Machine-learning estimates, not calculations

crystal	functional	remark	ideal work of separation (W_sep) [J/m²]
Immm Na2PtO2 (010) with a Fm-3m HfN (100) overlayer	surrogate r²SCAN+rVV10	this method failed a lab check: work of separation	1.9
Pm-3m LaAlO3 (110) with a P-6m2 NbN (10-10) overlayer	surrogate r²SCAN+rVV10	this method failed a lab check: work of separation	1.6
I4_1/a SrWO4 (001) with a Pm-3m Cu3Au (100) overlayer	surrogate r²SCAN+rVV10	this method failed a lab check: work of separation	0.86
Pm-3m TiRe (100) with an I-4 Zr3Te (110) overlayer	surrogate r²SCAN+rVV10	-	5.37
P-4m2 AlInP2 (100) [zincblende (110)] with a C2/m Ga2O3 (100) overlayer	surrogate r²SCAN+rVV10	-	0.81
I-42d CuInS2 (101) with a R-3m Y2C (0001) overlayer	surrogate r²SCAN+rVV10	this method failed a lab check: work of separation	2.62
P4_2/mnm GeO2 (110) with a Pnma YCuS2 (100) overlayer	surrogate r²SCAN+rVV10	-	1.52
I4/mmm Y2BiO2(103) on P63/mmc BaAgP(0001)	surrogate r²SCAN+rVV10	this method failed a lab check: work of separation	0.51
F-43m CdTe (110) with a Fm-3m CoSi2 (111) overlayer	surrogate r²SCAN+rVV10	this method failed a lab check: work of separation	0.85
Fm-3m Th(111) on R-3m RbHoO2(0001)	surrogate r²SCAN+rVV10	this method failed a lab check: work of separation	0.25
I-42m Ag2BaGeS4 (110) with a Pmmn CuTe (001) overlayer	surrogate r²SCAN+rVV10	this method failed a lab check: work of separation	0.46
Pm-3m TaIr3 (110) with a P4/mcc TaTe4 (110) overlayer	surrogate r²SCAN+rVV10	-	2.3
R-3m NaLuS2 (0001) with a P6_422 TaSi2 (10-10) overlayer	surrogate r²SCAN+rVV10	this method failed a lab check: work of separation	1.13
I4_1/a SrZnF4 (001) with a P-31m CaSb2O6 (10-12) overlayer	surrogate r²SCAN+rVV10	-	1.22
F-43m BAs (100) with a R-3c Zr3O (0001) overlayer	surrogate r²SCAN+rVV10	this method failed a lab check: work of separation	3.85
Pm-3m YAg (100) with a Pm-3n V3Sn (100) overlayer	surrogate r²SCAN+rVV10	-	3.08
Fm-3m Ir (111) with a Fm-3m Ir2P (100) overlayer	surrogate r²SCAN+rVV10	-	5.15
Cmcm YSi (111) with a P6_3/mmc Ti2AlN (10-10) overlayer	surrogate r²SCAN+rVV10	-	1.53
Fm-3m Au (100) with a Pm-3m CuAu3 (100) overlayer	surrogate r²SCAN+rVV10	-	3.12
P-3m1 La2O2S (01-11) with an I4/mmm Sr2TiO4 (001) overlayer	surrogate r²SCAN+rVV10	-	1.02
Pnma Sr2Si (010) with a Pbcn FeAl3Si2 (110) overlayer	surrogate r²SCAN+rVV10	this method failed a lab check: work of separation	1.73
I4/mmm SnF4 (001) with a P6_3/mmc MoS2 (0001) overlayer	surrogate r²SCAN+rVV10	-	0.2
I4/mmm MoSi2(101) on P63/mmc Ti(0001)	surrogate r²SCAN+rVV10	-	4.54
I4/mcm SrS2 (112) with a R-3c TeO3 (11-20) overlayer	surrogate r²SCAN+rVV10	-	1.96